Approximate values: calculated results with some random noise added.

For Be on Si's site next to P on C's site in 4H-SiC (P63mc), we find the approximate r²SCAN lowest energy found relative to the nearest pair (charge -1, 3.61 Å apart) to be about 0.9 eV.
In approximate dielectric-dependent hybrid + SOC, the electron barrier from the first layer into the second associated with the SrZrO3/BaHf0.75Sn0.25O3 heterojunction grown on BaHf0.75Sn0.25O3(001) (remark: this method failed a lab check: barrier for electrons) is 0.21 eV.
This section concerns diffusion of B-site Fe via B vacancies in zinc-blende boron nitride (F-43m, -3 charge state, unpaired electrons: 1), whose top of the highest hop in which the guest moves in approximate HSE06 is 1.85 eV.
Our approximate r²SCAN estimate of the binding energy (positive if they attract) (v_S(-2) + v_S(-1) → v_S–v_S(-3)) for a sulfur divacancy in 2H-moly disulfide (P6_3/mmc) (remark: v_S–v_S(-3) has its parts in two layers) is about 0.03 eV.
When Nb incorporated on the Mo sublattice complexed with P incorporated on the S sublattice in 2H-moly disulfide is treated with approximate HSE06, the binding energy (positive if they attract) (between neutral defects) is 0.6 eV.
With exchange and correlation described by approximate r²SCAN, the segregation energy (from the interior of Si) for Cu as an interstitial at the interface of Si0.75Ge0.25 on Si(110) (1.19×10¹⁴ per cm²) (remark: the alloy is an ordered stand-in) is 0.0 eV.
Estimated transition level above valence band (+2/+1) for C incorporated on the B sublattice complexed with S incorporated on the N sublattice in boron nitride (F-43m) (remark: C_B–S_N can rearrange into a lower defect) (approximate r²SCAN): 3.35 eV.
The predicted electron barrier for the Al (111)–single-layer WS2 interface (remark: this method failed a lab check: a barrier's change between two contacts, against spectra), using approximate r2SCAN+rVV10 with HSE06 band edges, is 0.74 eV.
For PbI2 on BiClTe, the approximate r2SCAN+rVV10 with HSE06 band edges electron barrier from the lower sheet into the upper is about -0.2 eV.
With the approximate HSE06 functional, the partition energy (inside In0.5Al0.5As less inside In0.5Ga0.5As) for the In0.5Al0.5As/In0.5Ga0.5As(001) heterojunction with an interfacial C_As defect (areal density 1.44 × 10¹⁴ cm⁻²) works out to about -0.2 eV.
Approximate r²SCAN | migration of the Pt interstitial in zinc-blende indium monophosphide (F-43m, neutral) | migration barrier (in all three dimensions) | about 0.7 eV
For reference, the approximate r²SCAN free energy of segregation to grain boundaries for Ru in Ag at 450 K is about -0.1 eV.
